Calculated results with some random noise added

The Be-Cd pair (Be_{Ga}–Cd_{Ga}) in wurtzite GaN (space group P63mc, hexagonal) was studied in approximate HSE06 hybrid DFT (remark: the host may rearrange around Be_Ga–Cd_Ga(+1)), where its transition level below conduction band (+1/-1) equals 2.87 eV.
Within approximate HSE06 hybrid DFT, the Cl-H pair (Cl_{Te}–H_{i}) in zinc-blende ZnTe is found to have a transition level below conduction band (+2/0) of 1.92 eV.
The Ga-vacancy pair (Ga_{Cd}–V_{Te}) in zinc-blende CdTe (space group F-43m, cubic) was studied in approximate HSE06 hybrid DFT, where its transition level below conduction band (+3/+1) equals 0.79 eV.
The N-Zr pair (N_{O}–Zr_{La}) in hexagonal La2O3 (space group P-3m1, trigonal) was studied in approximate HSE06 hybrid DFT, where its transition level below conduction band (0/-2) equals -0.19 eV.
Be on Ga's site next to Si on As's site in zinc-blende GaAs (space group F-43m) was studied in approximate HSE06 hybrid DFT, where its transition level below conduction band (0/-1) equals 1.26 eV.
Within approximate HSE06 hybrid DFT, the F-F pair (F_{i}–F_{i}) in bixbyite In2O3 (space group Ia-3, cubic) (remark: F_i–F_i(+1) can rearrange into a lower defect; F_i–F_i(0) can rearrange into a lower defect; F_i–F_i can rearrange into a lower defect) is found to have a transition level below conduction band (+1/0) of 2.47 eV.
Within approximate HSE06 hybrid DFT, the Ge-Hf pair (Ge_{Y}–Hf_{Y}) in cubic Y2O3 (space group Ia-3, cubic) is found to have a transition level below conduction band (+2/0) of 2.42 eV.
Within approximate HSE06 hybrid DFT, the Cl-F pair (Cl_{C}–F_{i}) in 4H-SiC (space group P63mc, hexagonal) is found to have a transition level below conduction band (+1/0) of 0.51 eV.